Estimates, from a fitted model

# ML-estimated formation enthalpy [eV atom⁻¹]; ML-estimated melting point T_m [K]; ML-estimated volume per atom [Å³]; ML-estimated bulk modulus [GPa]
KTeH3O5 | -1.32, 791, 11.6, 39.9
HfAl0.5Zn2.5 | -0.35, 1432, 16.3, 107
Li6Re2MoO13 | -2.08, 1058, 10.6, 67
MnCl4 | -0.97, 412, 25, 12.5
NaLu3Fe5SbO15 | -2.41, 1705, 11.3, 175
Rb4Ti5O12 | -2.99, 1418, 15.5, 71
Mn3Ni2O8 | -1.73, 1674, 9.8, 173
V15SiMo3S16 | -1.03, 1824, 15.2, 107
Pd4Se5 | -0.32, 1026, 19.9, 69
AuNi2 | 0.02, 1427, 12.9, 179
LiCu2S2 | -0.65, 1141, 15.7, 67
MnIO4 | -1.04, 914, 13.9, 44.1
Mg2Ni3 (#58) | -0.17, 1224, 13.9, 104
Gd4AgO9N | -2.78, 1724, 13.7, 129
Ca2Co2S5 (#57) | -1.25, 1348, 19.3, 59
Ba2CrTaO6 | -3.13, 2607, 13.3, 155
CeGe3O5 | -2.21, 1342, 15.1, 66
NaGaNbIO4 | -2.24, 1364, 17.2, 54
LiTa | 0.12, 1386, 17.4, 74
Sn2Sb2Te5 | -0.24, 813, 32, 34.7
Ni2Ge | -0.31, 1310, 11.6, 178
SnBi4S7 | -0.36, 1009, 25, 41.8
LiB5O8 | -2.67, 1022, 9.4, 59
Cmmm TiIn5 | -0.16, 849, 23, 64